A fitted model's guesses for materials that may not exist (not first-principles results):

LaPd2Rh [P63/mmc], (10-10) surface; ML-r2SCAN meta-GGA; surface energy: 1.41 J/m2
Mg2AlSn3 [Cm]; ML-r2SCAN meta-GGA; plasma frequency: 5.89 eV
amorphous SiO₂–Y₂O₃–Al₂O₃ (81.7 mol% SiO₂, 14.2 mol% Y₂O₃, 4.1 mol% Al₂O₃); ML-HSE06 hybrid DFT (remark: a learned potential made the glass); predicted gap with tail states: 5.86 eV
Ba2Sr3Ca3 [R32], Ca and Ba on each other's sites, charge: 0; ML-r2SCAN meta-GGA; energy to exchange two nearby atoms: -0.15 eV
amorphous SiO₂/HfO₂ with a mixed-oxide dipole layer (75% Y, 25% Ag); ML-r2SCAN meta-GGA (remark: a learned potential made the glass; this method failed a lab check; the HfO2 is largely crystalline); threshold shift: -0.705 V
Ag₃ScSe₄ [C2/m], (42-1) slab; ML-r2SCAN meta-GGA; surface energy: 0.34 J/m2
TiSi₂ (010) (Cmcm)/rhombohedral Al₂O₃ (01-12), lattice match 2; ML-r²SCAN+rVV10 (remark: this method failed a lab check); work of separation: 1.64 J/m²
Sn₃Al electrode on SiO₂; ML-r2SCAN meta-GGA (remark: a learned potential made the glass); unrelaxed work of separation: 0.13 J/m²
amorphous MgO–SiO₂–Y₂O₃ (55.4 mol% MgO, 42.1 mol% SiO₂, 2.6 mol% Y₂O₃); ML-r²SCAN+rVV10 (remark: a learned potential made the glass); Young's modulus: 104 GPa
amorphous Zn37Si34W14Ga15 oxide; ML-r²SCAN+rVV10 (remark: a learned potential made the glass); density: 4.43 g/cm³
amorphous Ni₇₉Cu₅Si₁₆ (at.%); ML-r2SCAN meta-GGA (remark: a learned potential made the glass); density: 8.30 g/cm³
V₃Pd₂Zn₂ [R3m]; ML-r2SCAN meta-GGA; plasma frequency: 2.43 eV